Estimates for ideal, clean interfaces

Crystal  Functional  Remark  Result
LaSb (100) [Fm-3m] deposited on PtTe (0001) [R-3m]  ML-r2SCAN+rVV10  -  work of interfacial separation 0.8 J m-2
Fm-3m Ag(110) on Fm-3m AcH2(110)  ML-r2SCAN+rVV10  -  work of interfacial separation 1.8 J m-2
Mg₃NF₃ (100) [Pm-3m] deposited on KSnAs (10-10) [P6₃mc]  ML-r2SCAN+rVV10  -  work of interfacial separation 0.6 J m-2
MnIr (101) [P4/mmm] deposited on ScSi (001) [Cmcm]  ML-r2SCAN+rVV10  -  work of interfacial separation 3.3 J m-2
Al(001) on Sn-ended Ti2SnC(0001) (211 MAX structure)  ML-r2SCAN+rVV10  this method has passed no lab check, and failed one on pairs that react  work of separation (WoS) 1.8 J m-2
Pd (111) on top of VSi₂ (11−21)  ML-r2SCAN+rVV10  this method has passed no lab check, and failed one on pairs that react  work of separation (WoS) 4.4 J m-2
NiGe (001) [Pnma] deposited on BaTe₂ (112) [I4/mcm]  ML-r2SCAN+rVV10  this method failed a lab check: work of separation  work of interfacial separation 1 J m-2
Pd₄S (110) [P-42₁c] deposited on IrGe (011) [Pnma]  ML-r2SCAN+rVV10  -  work of interfacial separation 3.2 J m-2